| Crystal | Symmetry | Method | Result |
|---|---|---|---|
| La2Ta3Ge | P4/mmm, tetragonal | ML-DFT-r2SCAN | 12 component of the elastic stiffness tensor in Voigt notation 63 GPa |
| Gd2ZnS2ICl3 | C2, monoclinic | ML-r²SCAN+rVV10 shifted to the HSE06 gap | index of refraction at 589 nm 2.1 |